formula; symmetry; system; method; remark; result
Zn20BeSe21; P1; -; ML-HSEsol; -; predicted band gap 2.47 eV
PbTi0.5Sn0.5O3–PbGe0.5Hf0.5O3 heterointerface on a (001) Ba0.5Ca0.5GeO3 substrate; -; -; an ML model of a dielectric-dependent hybrid + SOC; this method failed a lab check; electron barrier from the first layer into the second 0.01 eV
ordered In0.75Al0.25P; P-43m; P_i center; ML-HSE06; further charges may be stable; transition level above valence band (+1/0) 1.13 eV
Ba2BiScS5(010) slab; Cmc2_1; -; ML-r²SCAN+rVV10; -; surface energy 0.68 J/m²